# A fitted model's guesses for real and hypothetical materials

Compound  Space group  Case  Theory  Remark  Result
NiGa3  Pm-3m  (111) surface  ML-r²SCAN  -  adsorption energy E_ads of F at the r2SCAN level -0.59 eV
InP  F-43m  (210) surface, from the bulk band edges  ML-r2SCAN+rVV10  -  ionization energy 5.09 eV
Li₄Mg(SCN)₆  Cc  -  ML-r²SCAN  without LO-TO splitting  ω_max(Γ) 2150 cm⁻¹
PbHfGeO₅  P1̄  Ge vacancy (VGe)  an ML model of the study of a defect (r2SCAN, against HSE06's band edges, with one trapped carrier's self-interaction removed)  further charges may be stable  formation energy of the defect with the Fermi level at mid-gap, under growth conditions that favour it 3.22 eV
Zn₀.₄₃₇₅Hg₀.₅₆₂₅Se/InP heterostructure on a (001) InP substrate  -  -  ML-HSE06 + SOC  this method failed a lab check  conduction band offset ΔE_c (positive if lower in Hg₀.₅₆₂₅Zn₀.₄₃₇₅Se) 0.68 eV
SmScSe₃  P2₁/m  T = 300 K  ML-r2SCAN+rVV10  -  lattice thermal conductivity κ_pure of isotopically pure material 2.41 W/mK
Mn₄Si₃(101̄1)  P3̄1m  -  ML-r²SCAN  -  DFT-r2SCAN NH₃ adsorption energy -1.09 eV
LiMgIrSi  F-43m  -  ML-r²SCAN  -  K_0 140 GPa
Si₀.₅₉La₀.₂₃Mg₀.₁₈O₁.₇₀₅ glass  -  -  ML-r²SCAN  a learned potential made the glass  static dielectric constant 9.5
Pnma IrGe(101) on Pnma YScO3(100)  -  -  ML-r2SCAN+rVV10  this method failed a lab check  ideal work of separation 1.46 J/m²
I solute in hcp Co at 550 K  -  -  ML-r²SCAN  -  free energy of solute segregation to grain boundaries -1.16 eV
R3m MoS2(0001) on Fm-3m MnSe(100)  -  -  ML-r2SCAN+rVV10 with HSE06 band edges  -  valence band offset ΔE_v (positive if lower in MnSe) -0.68 eV